Q: What does ML-r2SCAN give for the Mg_In + In_Mg antisite pair in In₂MgCa (Cmcm, #63) (charge: 0)?
A: The total energy change on exchanging the positions of two nearby atoms is 0.4 eV.

Task: estimate the ML-r2SCAN result for Fe and Ta on each other's sites in FeTaO4 (Pnna) (charge: 0).
Answer: total energy change on exchanging the positions of two nearby atoms 1.2 eV

Task: estimate the ML-r2SCAN result for the Zn_Mo + Mo_Zn antisite pair in Zn₂Mo₃ (P4/mbm, #127) (charge: 0).
Answer: total energy change on exchanging the positions of two nearby atoms 2.0 eV

Q: What does ML-r2SCAN give for the C_Zr + Zr_C antisite pair in ZrNpC₂ (R-3m, #166) (charge: 0)?
A: The total energy change on exchanging the positions of two nearby atoms is 10.9 eV.

Q: What does ML-r2SCAN give for Lu and Cr on each other's sites in Lu6CrO12 (R-3) (charge: 0)?
A: The total energy change on exchanging the positions of two nearby atoms is 1.5 eV.

Task: estimate the ML-r2SCAN+rVV10 result for Pt and Se on each other's sites in Pd3Pt9Se16 (R-3m) (charge: 0).
Answer: total energy change on exchanging the positions of two nearby atoms 2.2 eV

Task: estimate the ML-r2SCAN result for the As_Mn + Mn_As antisite pair in Mn₂BaAs₂ (I4/mmm, #139) (charge: 0).
Answer: total energy change on exchanging the positions of two nearby atoms 5.1 eV

Task: estimate the ML-r2SCAN result for V/Zr site exchange in VZrSi (P4/nmm, #129) (charge: 0).
Answer: total energy change on exchanging the positions of two nearby atoms 2.3 eV

Task: estimate the ML-r2SCAN result for the O_K + K_O antisite pair in Ir₂K₆O₉ (P2₁/c, #14) (charge: 0).
Answer: total energy change on exchanging the positions of two nearby atoms 2.8 eV

Task: estimate the ML-r2SCAN result for the Cu_Te + Te_Cu antisite pair in Cu₅TeS₃ (R3m, #160) (charge: 0).
Answer: total energy change on exchanging the positions of two nearby atoms 1.8 eV

Q: What does ML-r2SCAN give for the Se_Pt + Pt_Se antisite pair in PtBeSe₃ (Pm, #6) (charge: 0)?
A: The total energy change on exchanging the positions of two nearby atoms is 2.8 eV.

Q: What does ML-r2SCAN give for paired Cu-on-Nd and Nd-on-Cu antisites in Nd3Cu3Bi4 (I-43d, no. 220) (charge: 0)?
A: The total energy change on exchanging the positions of two nearby atoms is 4.6 eV.

Task: estimate the ML-r2SCAN result for Ag and La on each other's sites in La3Ag4Al2 (C2/m) (charge: 0).
Answer: total energy change on exchanging the positions of two nearby atoms 1.6 eV

Task: estimate the ML-r2SCAN result for Pd and Ti on each other's sites in TiPd (P4/nmm) (charge: 0).
Answer: total energy change on exchanging the positions of two nearby atoms 1.4 eV

Task: estimate the ML-r2SCAN result for the S_Ga + Ga_S antisite pair in Au₂CuGa₂AlS₆ (R-3m, #166) (charge: 0).
Answer: total energy change on exchanging the positions of two nearby atoms 4.3 eV

Task: estimate the ML-r2SCAN result for the In_Pt + Pt_In antisite pair in In₃Pt₂PdLa₃ (P-62m, #189) (charge: 0).
Answer: total energy change on exchanging the positions of two nearby atoms 1.2 eV